A fitted model's guesses for known or invented materials (not calculations).

[ML-r2SCAN+rVV10] film of tetragonal SmSF(001) on bcc Ru(110) (remark: this method failed a lab check): work of interfacial separation = 2.15 J/m2
[ML-r2SCAN+rVV10] film of cubic TiN(100) on tetragonal Ba3SiO5(001) (remark: this method failed a lab check): work of interfacial separation = 0.87 J/m2